Machine-learning estimates for real and hypothetical materials

1. Ga₂SnS₄ (P6̄2c): ML-r2SCAN+rVV10 shifted to the HSE06 gap direct absorption coefficient at 589 nm 0.0 per μm
2. Li₂ZnF₄ (Pbam): ML-r2SCAN+rVV10 shifted to the HSE06 gap direct absorption coefficient at 589 nm 0.0 per μm
3. K₄Bi₂CdCl₁₂ (R3̄m): ML-r2SCAN+rVV10 shifted to the HSE06 gap direct absorption coefficient at 589 nm 0.0 per μm
4. C₆H₈Cu₂Mo₃As₆O₁₀ (P1̄): ML-r2SCAN+rVV10 shifted to the HSE06 gap direct absorption coefficient at 589 nm 0.4 per μm
5. K₂Mg₂P₂Se₆ (C2/m): ML-r2SCAN+rVV10 shifted to the HSE06 gap direct absorption coefficient at 589 nm 0.0 per μm
6. KRbLiCl₃ (P2₁/m): ML-r2SCAN+rVV10 shifted to the HSE06 gap direct absorption coefficient at 589 nm 0.0 per μm
7. KNa3Li5SiF14 (P1): ML-r2SCAN shifted to the HSE06 gap direct absorption coefficient at 589 nm 0.0 per μm
8. ZnScPuO₆ (P3̄1c): ML-r2SCAN shifted to the HSE06 gap direct absorption coefficient at 589 nm 0.0 per μm